Machine-learning estimates, not calculations

With ML-estimated HSE06, we obtain for Se occupying one O site immediately neighbouring one Hf atom in place of a host Be atom in α-BeO (remark: shallow levels aren't counted) a transition level above valence band (+4/+3) of 0.13 eV.
Calculations on K on Al's site next to Si on Al's site in theta-Al2O3 with surrogate HSE06 (remark: shallow levels aren't counted) yield a ε(+2/+1) referenced to the valence band edge of 0.27 eV.
Calculations on a complex of Be on the Hf site and an extra, interstitial O atom in polar orthorhombic HfO2 with estimated HSE06 (remark: shallow levels aren't counted) yield a 0/-2 charge-state transition energy above the VBM of 1.86 eV.
Calculations on the nearest-neighbour pair of the V_Si defect and the K interstitial in 4H-SiC (P63mc) with estimated HSE06 (remark: shallow levels aren't counted) yield a transition level above valence band (+1/0) of 0.36 eV.
With surrogate HSE06, we obtain for an extra, interstitial N atom beside a C atom at an interstitial site in Ge-I (remark: shallow levels aren't counted) a location of ε(+1/0) above the valence band edge of 0.14 eV.
With estimated HSE06, we obtain for a single Se atom replacing As and a single C interstitial side by side in zinc-blende GaAs (remark: shallow levels aren't counted) a position of the +1/0 level above the VBM of 0.69 eV.
With ML-estimated HSE06, we obtain for carbon on the nitrogen site next to phosphorus substituting for aluminum in wurtzite AlN (remark: shallow levels aren't counted) a +2/+1 charge-state transition energy above the VBM of 0.11 eV.
With ML-estimated HSE06, we obtain for a complex of a C_O substitution and a F_i interstitial in Hf0.5Zr0.5O2 in hafnia's polar orthorhombic form, with Hf and Zr in alternate (001) planes (remark: shallow levels aren't counted) a (0/-1) level measured from the valence band maximum of 3.31 eV.
Calculations on a single Zn atom replacing Si directly beside an interstitial Cl atom in Si-I with ML-predicted HSE06 (remark: shallow levels aren't counted) yield a +1/0 level relative to the VBM of 0.2 eV.
Calculations on a complex of a single K interstitial and Zr at a site normally held by Sc at nearest-neighbour separation in bixbyite Sc2O3 with ML-predicted HSE06 (remark: shallow levels aren't counted) yield a 0/-1 level relative to the VBM of 5.67 eV.
With ML-estimated HSE06, we obtain for the Zr vacancy beside a Ga_Zr substitution in monoclinic ZrO2 (remark: shallow levels aren't counted) a transition level above valence band (-3/-5) of 2.34 eV.
With estimated HSE06, we obtain for Te at an O site next to an extra, interstitial F atom in anatase TiO2 (I41/amd) (remark: shallow levels aren't counted) a location of ε(+7/+5) above the valence band edge of 1.06 eV.